These calculated values have been blurred a little, so none is exact

- monoclinic HfO2, La_Hf-Li_i pair: approximate HSE06 (remark: some electrons of La_Hf–Li_i(-1) may be the host's own; some electrons of La_Hf–Li_i(-2) may be the host's own) -1/-2 thermodynamic level (from VBM) 5.51 eV